Estimated by a model fitted to DFT

| Formula | Space group | Case | Theory | Remark | Result |
|---|---|---|---|---|---|
| HfZrO4 | Pc | Ti at a Hf site next to substitutional W on the Hf sublattice, an ordered alloy | ML-predicted HSE06 | shallow levels aren't counted | transition level below conduction band (-2/-4) 0.49 eV |
| argutite (GeO2) | - | Ga-on-Ge substitution in the first coordination shell of Ca at a site normally held by Ge | ML-estimated HSE06 | - | energy lowering upon pairing, Ca_Ge(-2) + Ga_Ge(-1) → Ca_Ge–Ga_Ge(-3) -0.85 eV |
| monoclinic HfO2 | - | N_O-N_i pair | ML-estimated HSE06 | - | binding energy (attraction positive) for N_O(-1) + N_i(+2) → N_O–N_i(+1) 1.96 eV |
| GaAs | F-43m | interstitial F atom in the +1 charge state, zinc-blende | estimated r2SCAN | - | activation energy for migration 1.28 eV |
| Pt | Fm-3m | Pt-site P with an adjacent Pt vacancy, fcc | ML-r2SCAN | - | migration barrier 0.63 eV |
| HfSiO4 | - | Se_O bound to a nearest-neighbour O vacancy in the 0 charge state, zircon-type | ML-HSE06 | - | kinetic barrier to long-range diffusion 4.38 eV |
| zinc-blende GaP | - | Se on the P sublattice adjacent to interstitial K | ML-estimated HSE06 | shallow levels aren't counted | E(+2/0) − E_VBM 2.11 eV |
| wurtzite ZnO | P63mc | nearest-neighbour pair of the Na-on-Zn substitution and a single F interstitial | estimated HSE06 | - | binding energy with pair and constituents neutral 1.42 eV |
| α-quartz SiO2 | - | 1NN complex of an extra Li atom between lattice sites with Al on the Si sublattice | surrogate HSE06 | shallow levels aren't counted | 0/-2 thermodynamic level (from VBM) 7.54 eV |
| antiferrodistortive SrTiO3 | - | substitutional Ni on the Sr site as a nearest neighbour of Zn on the Ti sublattice | ML-predicted HSE06 | - | complex binding energy for total charge -4 0 eV |
| ceria (CeO2) | Fm-3m | tellurium substituting for oxygen next to a manganese interstitial | ML-estimated HSE06 | - | binding energy of the complex formed via Te_O(0) + Mn_i(+3) → Te_O–Mn_i(+3) 0.69 eV |
| 4H-SiC | - | +1 state of diffusing Sn interstitials | surrogate r2SCAN | - | diffusion barrier 3.19 eV |
| BeO | P63mc | migration of interstitial As, wurtzite, charge +3 | ML-r2SCAN | - | activation energy for migration 2.1 eV |
| MgO | Fm-3m | interstitial N next to interstitial vanadium (V, which isn't a vacancy) | ML-HSE06 | - | binding energy of the complex (> 0 is attractive) for Nᵢ⁺² + vanadiumᵢ⁺³ -> (Nᵢ-vanadiumᵢ)⁺⁵ -1.8 eV |
| zinc-blende Si₀.₅Ge₀.₅ | - | complex formed by substitutional vanadium on the Si site and a Ge vacancy defect, ordered mixed crystal | surrogate HSE | shallow levels aren't counted | (3-/2-) charge transition level above the VBM 1.1 eV |
| wurtzite AlN | P63mc | Nb substituting for Al as a nearest neighbour of substitutional Nb on the Al site | ML-HSE06 | shallow levels aren't counted | -1/-2 charge-state transition energy above the VBM 5.34 eV |
| rutile TiO2 | - | Al_Ti-Sn_Ti pair | surrogate HSE06 | shallow levels aren't counted | +1/-1 ionization level above the VBM 0.36 eV |
| bixbyite In2O3 | - | 1NN complex of Y occupying one In site with one Zr atom in place of a host In atom | ML-predicted HSE06 | - | binding energy (positive if they attract) (between neutral defects) 0.07 eV |
| β-Ga2O3 | - | Al(i), q = +1 | ML-r2SCAN | - | migration enthalpy 1.33 eV |
| zinc-blende InP | - | selenium on the phosphorus site next to tungsten replacing an indium atom | surrogate HSE06 | - | binding energy of the pair in charge state +3 -0.75 eV |
| CaF2 | Fm-3m | Na on Ca's site next to S on F's site | ML-HSE06 | shallow levels aren't counted | ε(-1/-2) referenced to the valence band edge 5.2 eV |
| bcc W | - | Ge_W with a neighbouring V_W | estimated r2SCAN | - | activation energy for migration 2.2 eV |
| bixbyite Y2O3 | - | complex of an iron atom occupying an yttrium site and interstitial chlorine | estimated HSE06 | - | pair binding energy (Fe_Y(0) + Cl_i(0) → Fe_Y–Cl_i(0)) 0.93 eV |
| Si2N2O | Cmc21 | complex of the silicon vacancy and a Li_i interstitial | estimated HSE06 | - | complex binding energy with E_F at mid-gap 4.1 eV |